A fitted model's guesses for real and hypothetical materials (not simulated directly):

We ran ML-DFT-r2SCAN on glassy Al12B32W56 (remark: a learned potential made the glass) and found that its ρ is 14.32 g/cm^3.